Properties predicted by machine learning for known or invented materials (not calculations).

compound & method & remark & static dielectric constant \\
\hline
a-ZnO-WO$_{3}$-SiO$_{2}$ (22 mol% WO$_{3}$ and 7 mol% SiO$_{2}$, balance ZnO) & ML-r2SCAN & a learned potential made the glass & 12.3 \\
amorphous HfO$_2$–SiO$_2$–ZrO$_2$ (66 mol% HfO$_2$, 28 mol% SiO$_2$, 6 mol% ZrO$_2$) & ML-r2SCAN & a learned potential made the glass & 13.7 \\
a-Ca$_{0.91}$Ti$_{0.09}$O$_{1.09}$ & ML-r2SCAN & a learned potential made the glass & 14.3 \\
a-Sr$_{0.6}$Si$_{0.4}$O$_{x}$N$_{y}$ (N/(N+O) = 0.22) & ML-r2SCAN & a learned potential made the glass & 11.8 \\
a-Si$_{0.53}$La$_{0.47}$O$_{x}$N$_{y}$ (N/(N+O) = 0.46) & ML-r2SCAN & a learned potential made the glass & 17.5 \\
a-K$_{2}$O-Nb$_{2}$O$_{5}$ (38 mol% Nb$_{2}$O$_{5}$, balance K$_{2}$O) & ML-r2SCAN & a learned potential made the glass & 10.7 \\
amorphous HfO$_{2}$/Y$_{2}$O$_{3}$-doped TiO$_{2}$ (10.9 mol% HfO$_{2}$ and 9.3 mol% Y$_{2}$O$_{3}$) & ML-r2SCAN & a learned potential made the glass & 27.5 \\
a-Al$_{2}$O$_{3}$-CaO (40.8 mol% Al$_{2}$O$_{3}$, balance CaO) & ML-r2SCAN & a learned potential made the glass & 10.1 \\
amorphous Sb89Y11 oxide & ML-r2SCAN & a learned potential made the glass & 15.2 \\
amorphous Si75C12H13 at 2.322 g/cm³ & ML-r2SCAN & a learned potential made the glass & 16.2 \\
a-P$_{2}$O$_{5}$-WO$_{3}$-SiO$_{2}$ (27.3 mol% SiO$_{2}$ and 24.2 mol% P$_{2}$O$_{5}$, balance WO$_{3}$) & ML-r2SCAN & a learned potential made the glass & 6.88 \\
a-N$_{0.41}$H$_{0.23}$Si$_{0.21}$B$_{0.15}$ (density 2.708 g/cm³) & ML-r2SCAN & a learned potential made the glass & 7.7 \\